titanium diantimonide (112) covered by Ca$_2$ZnN$_2$(001) by ML-r2SCAN+rVV10 (remark: this method failed a lab check) => work of interfacial separation 1.03 J/m^2
Pm-3m LuPd(100) on C2/c CaAl4O7(11-1) by ML-r2SCAN+rVV10 (remark: this method failed a lab check) => work of interfacial separation 2.10 J/m^2
niobium-germanium(100) covered by aluminum(110) by ML-r2SCAN+rVV10 (remark: this method failed a lab check) => work of interfacial separation 3.43 J/m^2
Zr$_3$GeO$_8$(001) covered by hexagonal molybdenum ditelluride (0001) by ML-r2SCAN+rVV10 (remark: this method failed a lab check) => work of interfacial separation 0.36 J/m^2
calcium sulfate (001) covered by ScAlN$_2$(010) [wurtzite (10-10)], coincidence cell 2 by ML-r2SCAN+rVV10 (remark: this method failed a lab check) => work of interfacial separation 0.91 J/m^2
Ba$_5$Nb$_4$O$_{15}$(0001) covered by Ba$_5$Ta$_4$O$_{15}$(0001) by ML-r2SCAN+rVV10 (remark: this method failed a lab check) => work of interfacial separation 1.27 J/m^2
cubic zinc sulfide (110) covered by barium telluride (100) by ML-r2SCAN+rVV10 (remark: this method failed a lab check) => work of interfacial separation 0.35 J/m^2
cubic cadmium selenide (110) covered by Gd$_3$BiO$_3$(001) by ML-r2SCAN+rVV10 (remark: this method failed a lab check) => work of interfacial separation 1.06 J/m^2
P6422 TaSi2(0001) on P4/mmm CuAu(110), fit 2 by ML-r2SCAN+rVV10 (remark: this method failed a lab check) => work of interfacial separation 3.12 J/m^2
neodymium disulfide (100) covered by rhenium(10$\bar{1}$0) by ML-r2SCAN+rVV10 (remark: this method failed a lab check) => work of interfacial separation 2.14 J/m^2
Zr$_3$GeO$_8$(001) covered by gadolinium scandate (001) by ML-r2SCAN+rVV10 (remark: this method failed a lab check) => work of interfacial separation 2.68 J/m^2
tetragonal hafnium oxide (001) covered by SrHg(100) by ML-r2SCAN+rVV10 (remark: this method failed a lab check) => work of interfacial separation 1.15 J/m^2
platinum(II) sulfide (101) covered by lithium antimonide (100) by ML-r2SCAN+rVV10 (remark: this method failed a lab check) => work of interfacial separation 1.51 J/m^2
antimony selenide (100) covered by rhenium(10$\bar{1}$1) by ML-r2SCAN+rVV10 (remark: this method failed a lab check) => work of interfacial separation 2.67 J/m^2
ruthenium disulfide (100) covered by calcium titanate (010) by ML-r2SCAN+rVV10 (remark: this method failed a lab check) => work of interfacial separation 1.13 J/m^2
Ta$_3$B$_2$(100) covered by HfW$_2$(110) by ML-r2SCAN+rVV10 (remark: this method failed a lab check) => work of interfacial separation 5.97 J/m^2
sodium iodide (100) covered by zirconium(10$\bar{1}$0) by ML-r2SCAN+rVV10 (remark: this method failed a lab check) => work of interfacial separation 0.72 J/m^2
gallium fluoride (01$\bar{1}$2) covered by zinc selenide (111)B, coincidence cell 2 by ML-r2SCAN+rVV10 (remark: this method failed a lab check) => work of interfacial separation 0.54 J/m^2
barium peroxide (001) covered by dimolybdenum nitride (100) by ML-r2SCAN+rVV10 (remark: this method failed a lab check) => work of interfacial separation 3.47 J/m^2
Fm-3m Pt(110) on P63/mmc MoSe2(0001) by ML-r2SCAN+rVV10 (remark: this method failed a lab check) => work of interfacial separation 1.36 J/m^2
bismuth diselenide (100) covered by barium aluminate (0001) by ML-r2SCAN+rVV10 (remark: this method failed a lab check) => work of interfacial separation 0.87 J/m^2
silicon(100) covered by YMg(110) by ML-r2SCAN+rVV10 (remark: this method failed a lab check) => work of interfacial separation 2.63 J/m^2
calcium selenide (100) covered by ruthenium(0001) by ML-r2SCAN+rVV10 (remark: this method failed a lab check) => work of interfacial separation 1.30 J/m^2
Pnnm CaBr2(110) on P-43m Cu3VSe4(100) by ML-r2SCAN+rVV10 (remark: this method failed a lab check) => work of interfacial separation 0.45 J/m^2